Neural-network predictions for real and hypothetical materials

Zr<sub>2</sub>MnGa (No. 123)
functional: ML-DFT-r2SCAN
Poisson ratio: 0.301

La<sub>6</sub>AlAu (No. 1)
functional: ML-DFT-r2SCAN
Poisson ratio: 0.316

Zr<sub>2</sub>MoPt<sub>17</sub>Au (No. 156)
functional: ML-DFT-r2SCAN
Poisson ratio: 0.355

RhTe<sub>2</sub>S<sub>6</sub> (No. 12)
functional: ML-r2SCAN+rVV10
Poisson ratio: 0.312

YZn<sub>2</sub>Ge<sub>2</sub>Pd<sub>4</sub> (No. 60)
functional: ML-DFT-r2SCAN
Poisson ratio: 0.374

Hf<sub>5</sub>Ta<sub>3</sub>In<sub>2</sub>Ni<sub>2</sub>N<sub>2</sub> (No. 71)
functional: ML-DFT-r2SCAN
Poisson ratio: 0.280

Sc<sub>3</sub>RhO (No. 127)
functional: ML-DFT-r2SCAN
Poisson ratio: 0.350

Y<sub>4</sub>Fe<sub>3</sub>SiAsPd<sub>3</sub> (No. 150)
functional: ML-DFT-r2SCAN
Poisson ratio: 0.347

CaPt<sub>2</sub>In (No. 225)
functional: ML-DFT-r2SCAN
Poisson ratio: 0.410

CaZnHf<sub>2</sub>N<sub>4</sub> (No. 63)
functional: ML-DFT-r2SCAN
Poisson ratio: 0.243

NbTe3 (Cmcm)
functional: ML-r2SCAN+rVV10
Poisson ratio: 0.246

V<sub>4</sub>Fe<sub>18</sub>W<sub>2</sub>C<sub>3</sub> (No. 12)
functional: ML-DFT-r2SCAN
Poisson ratio: 0.276

Ra<sub>5</sub>V<sub>6</sub>Ge<sub>2</sub>RhAu<sub>2</sub> (No. 146)
functional: ML-DFT-r2SCAN
Poisson ratio: 0.303

Li<sub>2</sub>Be<sub>2</sub>Si<sub>2</sub>O<sub>7</sub> (No. 34)
functional: ML-DFT-r2SCAN
Poisson ratio: 0.221

Mg2MoO4 (P4122)
functional: ML-r2SCAN+U
Poisson ratio: 0.321

NiCo<sub>5</sub>S<sub>8</sub> (No. 216)
functional: ML-DFT-r2SCAN
Poisson ratio: 0.298